Short answer: ML-estimated electrical resistivity of FeGa4La is 39 μΩ·cm.